ML estimates for materials that may not exist (not simulated directly).

Formula, Functional, Work per unit area to rigidly separate the interface [J/m²]
monolayer GeS on ZrSiTe, ML-r2SCAN+rVV10, 0.29